Rough figures, taken from calculations and perturbed at random

| formula | case | theory | remark | result |
|---|---|---|---|---|
| alpha-aluminium oxide | O_i–F_O complex | approximate HSE06 | the host may rearrange around F_O–O_i(+1); F_O–O_i(-1) has rearranged away from the named sites | charge-state transition level (+1/−1) referenced to the VBM 2.92 eV |
| β-gallia | V_O–Sn_Ga complex | approximate HSE06 | Sn_Ga–v_O(+3) has rearranged away from the named sites | association energy for Fermi level at the host's own trapped hole's level (> 0 is attractive) -0.72 eV |